Crystal & Functional & Remark & Young's modulus [GPa] \\
\hline
glassy germanium-tellurium-selenium (34 at.% Ge, 22 at.% Te and 44 at.% Se) & ML-r2SCAN+rVV10 & a learned potential made the glass & 19.0 \\
glassy germanium-arsenic-tellurium-sulfur (36 at.% Ge, 23 at.% As, 6 at.% Te and 35 at.% S) & ML-r2SCAN+rVV10 & a learned potential made the glass & 31.2 \\
glassy Y/La-doped ZrO2 (13 cation % Y and 4 cation % La) & ML-r2SCAN+rVV10 & a learned potential made the glass & 134 \\
glassy Si-B-Al-O (cation ratio Si:B:Al = 58:28:14) & ML-r2SCAN+rVV10 & a learned potential made the glass & 55 \\
amorphous Ge44Al28Ti23Nb5 oxide & ML-r2SCAN+rVV10 & a learned potential made the glass & 84 \\
glassy germanium-antimony-tellurium (8 at.% Ge, 34 at.% Sb and 58 at.% Te) & ML-r2SCAN+rVV10 & a learned potential made the glass & 21.0 \\
glassy B-Ge-O (cation ratio B:Ge = 64:36) & ML-r2SCAN+rVV10 & a learned potential made the glass & 31.8 \\
amorphous Hf71Lu11Ta10Al8 oxide & ML-r2SCAN+rVV10 & a learned potential made the glass & 142 \\
melt-quenched amorphous molybdenum-titanium (59 at.% Mo and 41 at.% Ti) & ML-r²SCAN & a learned potential made the glass; the modulus is about 15% above a fully relaxed glass's & 120 \\
glassy Ti-Zr-Bi-O (cation ratio Ti:Zr:Bi = 50:45:5) & ML-r2SCAN+rVV10 & a learned potential made the glass & 127 \\
glassy boron-oxygen (24 at.% B and 76 at.% O, 3.084 g/cc) & ML-r2SCAN+rVV10 & a learned potential made the glass & 339 \\
glassy Ti-Lu-Nb-O (cation ratio Ti:Lu:Nb = 68:24:8) & ML-r2SCAN+rVV10 & a learned potential made the glass & 119 \\